{"formula": "LaScAg2Sn2", "sg": "P3m1", "xc": "ML-r2SCAN", "resistivity times mean free path along best axis [×10⁻¹⁶ Ω m²]": 70}